Estimated by a model fitted to DFT

We ran ML-estimated r2SCAN on interstitial S diffusion in wurtzite BeO (No. 186) (q=+2) and found that its migration barrier is 2.05 eV.

When O-vacancy-assisted migration of O-site I in MgO (q=-1) is calculated with surrogate r2SCAN, the migration barrier is 4.96 eV.

When F migration by the vacancy mechanism in TiO2 (P42/mnm) (rutile, on O's site, paired with a vacancy of O, charge +3) is calculated with ML-estimated r2SCAN, the migration barrier is 1.03 eV.

We ran ML-estimated HSE06 on Hf migration by the interstitial mechanism in AlN (P63mc) (wurtzite, charge +2) and found that its migration barrier is 1.96 eV.

When interstitial W diffusion in GaN (q=+6) is calculated with ML-estimated r2SCAN, the migration barrier is 2.17 eV.

We ran ML-estimated r2SCAN on interstitial N diffusion in ordered ferroelectric Hf0.5Zr0.5O2 (No. 7) (q=-1) and found that its migration barrier is 0.89 eV.

We ran ML-estimated r2SCAN on Mn migration by the interstitial mechanism in SiC (F-43m) (3C, charge 0) and found that its migration barrier is 1.93 eV.

When interstitial C diffusion in rutile GeO2 (No. 136) (q=-2) is calculated with ML-r2SCAN, the migration barrier is 1.74 eV.